In4Pd3 (#139) was studied in ML-r²SCAN, where its predicted band gap equals 0.0 eV. Cu3ZnS8 (R-3) was studied in ML-r²SCAN, where its predicted band gap equals 0.0 eV. Gd4Pd7Ge6 (Im-3m) was studied in ML-r²SCAN, where its predicted band gap equals 0.0 eV. Mo2AgYbO8 (#82) was studied in ML-r²SCAN, where its predicted band gap equals 0.3 eV. Within ML-r²SCAN, AuPtSbTe (#166) is found to have a predicted band gap of 0.0 eV. Ba3Cu (Cmcm) was studied in ML-r2SCAN+rVV10, where its predicted band gap equals 0.0 eV. Within ML-r2SCAN+U, Ca16AsRh15O48 (P-1) is found to have a predicted band gap of 0.0 eV. In9Y2Sc (#123) was studied in ML-r²SCAN, where its predicted band gap equals 0.0 eV. Within ML-r²SCAN, In3Ba2Zr4N3 (#15) is found to have a predicted band gap of 0.0 eV. Within ML-r2SCAN+U, VFe2BiO8 (#44) is found to have a predicted band gap of 0.7 eV. Within ML-r²SCAN, Ga5ZnSiBAs8 (#111) is found to have a predicted band gap of 0.8 eV. Within ML-r2SCAN+rVV10, HfY2K2Se6 (#12) is found to have a predicted band gap of 1.9 eV.